1. SrScRhS$_4$ (P2$_1$/c, #14): ML-HSE06+D3 estimated band-gap energy 1.81 eV
2. La$_2$Sn$_{11}$Po$_{21}$As$_8$ (P$\bar{3}$, #147): ML-r²SCAN+rVV10 estimated band-gap energy 0.17 eV
3. CaSiO$_3$ (P2$_1$/c, #14), Ca-site Sm, growth conditions most conducive to defect formation: ML-r²SCAN with HSE06 band edges (remark: further charges may be stable) ΔH$_f$ (E$_F$ = E$_{VBM}$ + E$_g$/2) -0.94 eV
4. body-centered cubic Pt, dilute La solute: ML-r2SCAN meta-GGA solution energy E$_{sol}$ (elemental solute reference) -2.64 eV